According to ML-DFT (r2SCAN), CdEu2O4 [P4122] has a mean linear thermal expansion at 300 K of 7 ppm/K.
At the ML-DFT (r2SCAN) level, CLu2Se [P4/m] shows a mean linear thermal expansion at 300 K of 9 ppm/K.
According to ML-r2SCAN+rVV10, quasi-harmonic to first order, B2Te3 [R-3m] has a mean linear thermal expansion at 300 K by r2SCAN of 15 10⁻⁶/K.
At the ML-r2SCAN, quasi-harmonic to first order level, FeAs [P213] shows a mean linear thermal expansion at 300 K by r2SCAN of 15 10⁻⁶/K.
At the ML-r2SCAN, quasi-harmonic to first order level, Ca3Si8W6Y [P1] shows a mean linear thermal expansion at 300 K by r2SCAN of 7 10⁻⁶/K.
According to ML-r2SCAN+rVV10, CdPoS3 [F-43m] has a mean linear thermal expansion at 300 K of 13 ppm/K.
According to ML-r2SCAN, quasi-harmonic to first order, Al4HfIr8Sc3 [Pm-3m] has a mean linear thermal expansion at 300 K by r2SCAN of 7 10⁻⁶/K.
According to ML-DFT (r2SCAN), AuHfTi [P4/nmm] has a mean linear thermal expansion at 300 K of 9 ppm/K.